Properties predicted by machine learning for possibly hypothetical materials

Calculations on γ0-lithium magnesium orthosilicate(10-2) surface (from the bulk band edges) with ML-hybrid DFT (HSE06) yield an ionization energy of 6.99 eV. With ML-DFT (r2SCAN), we obtain for EuCoO₄(100) surface (C2/m) (from the bulk band edges) an ionization energy of 6.84 eV. Calculations on TlScO₃(001) surface (Pnma) (from the bulk band edges) with ML-DFT (r2SCAN) yield an ionization energy of 6.15 eV. Calculations on the (100) surface of dysprosium(III) selenide (Dy₂Se₃) (Pnma) (from the bulk band edges) with ML-hybrid DFT (HSE06) (remark: 4f levels left out) yield an ionization energy of 6.02 eV. With ML-r²SCAN+rVV10, we obtain for Tl₂SeBr₂Cl₄(100) surface (I4/m) (from the bulk band edges) an ionization energy of 6.79 eV. Calculations on CdRb₄Br₆(01-12) surface (R-3c) (from the bulk band edges) with ML-r²SCAN+rVV10 yield an ionization energy of 5.67 eV. Calculations on the (001) surface of C11H10N2O5S (P-1) (from the bulk band edges) with ML-hybrid DFT (HSE06) yield an ionization energy of 6.43 eV. Calculations on the (11-20) surface of AlAuF6 (R-3) (from the bulk band edges) with ML-r²SCAN+U yield an ionization energy of 10.29 eV. With ML-DFT (r2SCAN), we obtain for the (110) surface of Ba2InTaO6 (Fm-3m) (from the bulk band edges) an ionization energy of 6.35 eV. Calculations on Mg₅SrAs₄(0001) surface (P-3m1) (from the bulk band edges) with ML-hybrid DFT (HSE06) yield an ionization energy of 4.04 eV. With ML-r²SCAN+rVV10, we obtain for ZnRb₂CsI₇(013) surface (Imm2) (from the bulk band edges) an ionization energy of 5.83 eV. Calculations on the (100) surface of Y3Co2O8Cl (Pnma) (from the bulk band edges) with ML-DFT (r2SCAN) yield an ionization energy of 6.04 eV. With ML-DFT (r2SCAN), we obtain for BeNa₂K₂P₂(20-21) surface (P6₃/mmc) (from the bulk band edges) an ionization energy of 2.59 eV. Calculations on Ge₃As₂Se₆(0001) surface (R-3m) (from the bulk band edges) with ML-r²SCAN+rVV10 yield an ionization energy of 4.76 eV. Calculations on SnHg₂Cu₂O₅(20-1) surface (C2/c) (from the bulk band edges) with ML-DFT (r2SCAN) yield an ionization energy of 5.43 eV. With ML-DFT (r2SCAN), we obtain for Sn₆AgSr₂Te₁₂As₅(100) surface (Fm-3m) (from the bulk band edges) an ionization energy of 4.46 eV. Calculations on the (110) surface of Rb2LaPuO6 (Fm-3m) (from the bulk band edges) with ML-DFT (r2SCAN) yield an ionization energy of 5.91 eV. With ML-DFT (r2SCAN), we obtain for the (010) surface of bismuth dioxide (BiO₂) (Pna2₁) (from the bulk band edges) an ionization energy of 5.76 eV. Calculations on the (20-1) surface of KTl3Zn2B4O10 (P1) (from the bulk band edges) with ML-DFT (r2SCAN) yield an ionization energy of 5.56 eV. Calculations on the (111) surface of chromium(II) orthosilicate (Cr₂SiO₄) (Fddd) (from the bulk band edges) with ML-hybrid DFT (HSE06) yield an ionization energy of 5.57 eV. Calculations on Bi₂Te₂O₉(023) surface (Pbcn) (from the bulk band edges) with ML-DFT (r2SCAN) yield an ionization energy of 7.44 eV. With ML-DFT (r2SCAN), we obtain for the (010) surface of zirconia (ZrO₂) (P2₁/c) (from the bulk band edges) an ionization energy of 7.60 eV. With ML-hybrid DFT (HSE06), we obtain for MoFeSrBa₂O₇(021) surface (Cm) (from the bulk band edges) an ionization energy of 3.61 eV. Calculations on PtSrSe₃(001) surface (Amm2) (from the bulk band edges) with ML-hybrid DFT (HSE06) yield an ionization energy of 4.76 eV. With ML-hybrid DFT (HSE06), we obtain for Bi₂₃LuGe₂O₄₀(100) surface (P1) (from the bulk band edges) an ionization energy of 5.78 eV. With ML-DFT (r2SCAN), we obtain for SnB₂O₃F₂(10-10) surface (P31m) (from the bulk band edges) an ionization energy of 6.66 eV. With ML-hybrid DFT (HSE06), we obtain for the (10-1) surface of Cs2VS4 (P21/m) (from the bulk band edges) an ionization energy of 4.74 eV. Calculations on LuCa₂Cl₇(010) surface (P2₁/c) (from the bulk band edges) with ML-r²SCAN+rVV10 yield an ionization energy of 8.05 eV. With ML-DFT (r2SCAN), we obtain for the (100) surface of CdBeO2 (Pna21) (from the bulk band edges) an ionization energy of 6.09 eV. Calculations on the (100) surface of calcium tungstate (CaWO₄) (I4₁/amd) (from the bulk band edges) with ML-DFT (r2SCAN) yield an ionization energy of 8.24 eV. With ML-hybrid DFT (HSE06), we obtain for the (100) surface of LiScGeS3 (P21/m) (from the bulk band edges) an ionization energy of 5.31 eV. Calculations on Zr₆K₂Te₁₃(001) surface (C2/m) (from the bulk band edges) with ML-hybrid DFT (HSE06) yield an ionization energy of 3.77 eV.